Values estimated by a neural network for real and hypothetical materials (not simulated directly)

According to ML-r2SCAN, Cs2Cu3AgHgF13 in C2/m has a highest plasma frequency of 1.3 eV. At the ML-r2SCAN level, C15H14O4S in P-4 shows a hole mass (along c) of 11 m_e.